Rough figures, taken from calculations and perturbed at random

crystal	space group	system	theory	remark	result
quartz (SiO2)	P3221	C on O's site next to a vacancy of O	approximate HSE06	C_O–v_O(+2) has rearranged away from the named sites; the host may rearrange around C_O–v_O(+2); a lower state of C_O–v_O(+2) may be missing; C_O–v_O(+2) may not be converged; C_O–v_O(+1) has rearranged away from the named sites	+2/+1 level relative to the VBM 0.91 eV
monoclinic HfO2	-	C_O-H_i complex	approximate HSE06	-	position of the +1/-1 level above the VBM 3.61 eV
β-Ga2O3	C2/m	titanium atom occupying a gallium site next to a vacancy on the oxygen site	approximate HSE06	-	+1/0 thermodynamic level (from VBM) 2.87 eV